{"compound": "AgBiS₄Sn₂", "space_group": "P2/m", "method": "ML-r²SCAN+rVV10", "reflectance (λ = 550 nm) [%]": 50.8}
{"compound": "Cr₃Mn₃Si₂", "space_group": "R32", "method": "ML-r2SCAN", "reflectance (λ = 550 nm) [%]": 54.8}
{"compound": "PdRh₂Ti₂", "space_group": "C2/m", "method": "ML-r2SCAN", "reflectance (λ = 550 nm) [%]": 55.7}
{"compound": "AuIn₂S", "space_group": "Cmc2₁", "method": "ML-r²SCAN+rVV10", "reflectance (λ = 550 nm) [%]": 46.7}